Estimated by a model fitted to DFT

Calculations on Pt migration by the vacancy mechanism in TaC (Fm-3m) (rock-salt, on Ta's site, paired with a vacancy of Ta) with surrogate r2SCAN yield a migration barrier of 4.6 eV. With surrogate HSE06, we obtain for Ta in interstitial configuration in charge state +2 in rhombohedral YOF a kinetic barrier to long-range diffusion of 2.09 eV. With ML-predicted HSE06, we obtain for the 0 state of C substituting O and migrating via a O vacancy in bixbyite Sc2O3 a rate-limiting migration barrier of 1.89 eV. Calculations on diffusing Re interstitials with charge +3 in Al2O3 (R-3c) (corundum) with ML-estimated r2SCAN yield a migration barrier of 4.27 eV. Calculations on interstitial Mn atoms with charge +1 in TiO2 (rutile) with ML-estimated HSE06 yield a migration barrier of 0.96 eV. With ML-predicted r2SCAN, we obtain for Si on Zr moving with a neighbouring V_Zr, q = -4 in tetragonal ZrO2 a migration barrier of 3.36 eV. Calculations on Mn hopping via vacancies in SiC (P63mc) (4H, on Si's site, paired with a vacancy of Si, charge +1) with surrogate r2SCAN yield a migration enthalpy of 5.5 eV. Calculations on La on interstitial sites carrying total charge +3 in cubic BN with estimated HSE06 yield a migration barrier of 3.22 eV. Calculations on B atom at an interstitial site, q = +1 in polar orthorhombic HfO2 with ML-predicted r2SCAN yield a rate-limiting migration barrier of 1.04 eV. With ML-predicted r2SCAN, we obtain for La(W) diffusing via V(W) in W (Im-3m) (bcc) a migration barrier of 2.21 eV. Calculations on Ga-site Hf with an adjacent Ga vacancy carrying total charge -2 in GaSb (zinc-blende) with ML-predicted r2SCAN yield a migration energy of 1.91 eV. Calculations on substitutional Fe on the N sublattice diffusing with a N vacancy in rock-salt TiN with ML-estimated r2SCAN yield a migration barrier of 4.31 eV. Calculations on the Br_Te-V_Te pair carrying total charge +1 in CdTe (zinc-blende) with ML-predicted r2SCAN yield an energy barrier for diffusion (excluding formation) of 1.57 eV. Calculations on carbon migration by the interstitial mechanism in Cu2O (Pn-3m) (cuprite, charge +2) with ML-predicted r2SCAN yield a kinetic barrier to long-range diffusion of 0.99 eV. With ML-predicted r2SCAN, we obtain for the +2 state of diffusing Te interstitials in SiO2 (P3221) (α-quartz) a long-range migration barrier of 0.6 eV. Calculations on C-site Mo with an adjacent C vacancy, q = +2 in diamond with ML-estimated HSE06 yield a diffusion barrier of 9.09 eV.